Estimated by a model fitted to DFT

Formula & Symmetry & Case & Method & Binding energy (positive if they attract) (Ga_Hf(0) + La_Hf(0) → Ga_Hf–La_Hf(0)) [eV] \\
\hline
hafnium zirconate (HfZrO4) & Pc, No. 7 & Ga–La defect pair (Ga_{Hf}–La_{Hf}), an ordered alloy & estimated HSE06 & 1.11 \\